Estimated by a model fitted to DFT

- Pm-3m SrTiO3(100) on P-4m2 AlGaAs2(100) [zincblende (110)]: estimated r2SCAN+rVV10 work of separation 1 J/m^2
- Fm-3m Li2Te(111) on I4/mmm Ba4As2O(101): estimated r2SCAN+rVV10 work of separation 0.57 J/m^2
- cubic TbHg(110) grown on orthorhombic Fe3C(010): estimated r2SCAN+rVV10 work of separation 3.16 J/m^2
- orthorhombic ScGe2(010) grown on cubic RuAl(100): estimated r2SCAN+rVV10 work of separation 5.07 J/m^2
- face-centered cubic Al(110) grown on CsCl-type TiRe(110): estimated r2SCAN+rVV10 work of separation 4.32 J/m^2
- MgCu2-type YPt2(100) grown on hexagonal Ru(10-11): estimated r2SCAN+rVV10 work of separation 3.69 J/m^2
- Na(110) on SiC(10−10) (4H structure): estimated r2SCAN+rVV10 (remark: this method failed its lab check) work of separation 1.62 J/m^2
- molybdenum disilicide-structured MoSi2(110)/Y(0001) interface: estimated r2SCAN+rVV10 (remark: this method has passed no lab check, and failed one on pairs that react) work of separation 3.08 J/m^2
- monoclinic TaSe3(001) grown on monoclinic MoTe2(001): estimated r2SCAN+rVV10 work of separation 0.32 J/m^2
- Pm-3m CuAu3(111) on Cmcm YSi(010): estimated r2SCAN+rVV10 work of separation 2.48 J/m^2
- orthorhombic PdSi(101) grown on TiSi2(010) (Fddd): estimated r2SCAN+rVV10 work of separation 2.54 J/m^2
- orthorhombic Y3Ge5(011) grown on tetragonal Zr3Ge(100): estimated r2SCAN+rVV10 work of separation 3.31 J/m^2
- cubic TiIr3(110) grown on face-centered cubic Pd(100): estimated r2SCAN+rVV10 work of separation 4.89 J/m^2
- B-terminated rhombohedral MoB2-structured MoB2(0001)/Ag(111) interface: estimated r2SCAN+rVV10 (remark: this method has passed no lab check, and failed one on pairs that react) work of separation 2.25 J/m^2
- ζ-Fe2N-structured V2C(110)/Pt(001) interface: estimated r2SCAN+rVV10 (remark: this method has passed no lab check, and failed one on pairs that react) work of separation 5.3 J/m^2
- orthorhombic CuTe(001) grown on orthorhombic ScSi(010): estimated r2SCAN+rVV10 work of separation 1.24 J/m^2